Learned estimates of DFT results for real and hypothetical materials.

ML-r2SCAN with HSE06 band edges predicts that N on the O site in InBO3 (No. 167) (at the chemical potential limit most favorable to the defect) (remark: further charges may be stable) has a formation energy with Fermi level in mid gap of 2.52 eV.

ML-r²SCAN gives a (100)-oriented surface of Mn3AuO (No. 221) a work function of 3.80 eV.

ML-r2SCAN+U gives Sr3CoVO7 (No. 42) a hole mass of 1.15 m_e.

ML-r²SCAN gives MgCoPt12Rh4 (No. 12) a shear modulus of 97 GPa.

ML-r²SCAN gives ZrSnRu2S4F6 (No. 186) a mean electron mass of 2.9 electron masses.

an ML model of a dielectric-dependent hybrid + SOC gives the K0.5Na0.5TaO3–KTa0.75Nb0.25O3 heterointerface, coherently strained to (001)-oriented BaTiO3 (remark: this method failed a lab check) a hole barrier from the first layer into the second of -0.04 eV.

ML-r2SCAN+D3 gives a-Te51As22Sb14Si13 (remark: a learned potential made the glass) a formation energy of 0.05 eV/atom.

ML-r2SCAN+rVV10 gives the (10-1) surface of Cs3SiTe3 (C2/m) an ionization potential of 3.34 eV.